# Neural-network predictions for possibly hypothetical materials (not calculations)

We ran ML-r²SCAN on Sc5Ru2Sn (I4/mcm) and found that its luminous transmittance T_lum for a 10 nm thin film is 22.7 %.
When Zr6CuAs2 (P-62m) is calculated with ML-r²SCAN, the luminous transmittance T_lum for a 10 nm thin film is 23.3 %.